Surrogate-model predictions

IrO2(100) [P42/mnm]/FeAl6(100) [Cmcm] was studied in surrogate r2SCAN+rVV10, where its work of interfacial separation equals 4.66 J m⁻².
NdRhO3(100) [Pnma]/DyNiSb(110) [F-43m] was studied in surrogate r2SCAN+rVV10, where its work of interfacial separation equals 2.78 J m⁻².
PmPo(100) [Fm-3m]/CoSn2(110) [I4/mcm] was studied in surrogate r2SCAN+rVV10, where its work of interfacial separation equals 1.3 J m⁻².
Within surrogate r2SCAN+rVV10, CoSi2(111) [Fm-3m]/NbGa3(101) [I4/mmm] is found to have a work of interfacial separation of 2.92 J m⁻².
Within surrogate r2SCAN+rVV10, Hf3Si2(111) [P4/mbm]/NdHg(100) [Pm-3m] is found to have a work of interfacial separation of 2.7 J m⁻².
Within surrogate r2SCAN+rVV10, V3Si(110) [Pm-3n]/CdUO4(010) [Cmmm] (remark: this method failed a lab check: work of separation) is found to have a work of interfacial separation of 3.35 J m⁻².
GeF2(011) [P212121]/AlSb(110) [F-43m] was studied in surrogate r2SCAN+rVV10, where its work of interfacial separation equals 0.42 J m⁻².
Within surrogate r2SCAN+rVV10, YbHg(110) [Pm-3m]/YCrO3(110) [Pnma] (remark: this method failed a lab check: work of separation) is found to have a work of interfacial separation of 1.96 J m⁻².
Within surrogate r2SCAN+rVV10, HfC(100) [Fm-3m]/LaP(100) [Fm-3m] (remark: this method failed a lab check: work of separation) is found to have a work of interfacial separation of 0.96 J m⁻².
Within surrogate r2SCAN+rVV10, NdS2(100) [P21/c]/BaTiO3(100) [Amm2] is found to have a work of interfacial separation of 1.71 J m⁻².
Cmcm TaB(111) on Fm-3m TaC(100) was studied in surrogate r2SCAN+rVV10, where its work of interfacial separation equals 3.06 J m⁻².
I-42d ZnGeP2(101) on Pmc21 AlInN2(100) [wurtzite (11-20)] was studied in surrogate r2SCAN+rVV10, where its work of interfacial separation equals 1.28 J m⁻².